Estimated by a model fitted to DFT

Crystal	Theory	Remark	Work of separation (WoS) [J/m²]
orthorhombic Ag3Sn(001) on top of orthorhombic PtGe(011)	estimated r2SCAN+rVV10	-	1.49
cubic CoAl(100) on top of InSe(0001) [P-6m2]	estimated r2SCAN+rVV10	this method failed a lab check: work of separation	2.08
cubic VN(100) on top of tetragonal MnAl(001)	estimated r2SCAN+rVV10	-	4.14
Pm-3m TmTl(110) on R-3 CaSnF6(01-12)	estimated r2SCAN+rVV10	this method failed a lab check: work of separation	2.4
orthorhombic Nb2B3(010) on top of cubic Nb3Ge(100)	estimated r2SCAN+rVV10	-	4.21
cubic Ta3Al2C(100) on top of tetragonal Bi2O2Se(112)	estimated r2SCAN+rVV10	this method failed a lab check: work of separation	2.81
hexagonal NbSi2(10-11) on top of hexagonal YGa2(11-20)	estimated r2SCAN+rVV10	-	2.5
cubic CoAl(100) on top of rhombohedral TlBiS2(01-12)	estimated r2SCAN+rVV10	this method failed a lab check: work of separation	2.97
hexagonal HfB2(10-11) on top of hexagonal Y5Ge3(10-10)	estimated r2SCAN+rVV10	-	3.1
trigonal Ta2C(01-11) on top of cubic LaMg2(111)	estimated r2SCAN+rVV10	-	2.72
tetragonal MoSi2(110) on top of rhombohedral MoS2(0001)	estimated r2SCAN+rVV10	this method failed a lab check: work of separation	0.72
Fm-3m Pt(111) on F-43m AlSb(111)A	estimated r2SCAN+rVV10	this method failed a lab check: work of separation	3.02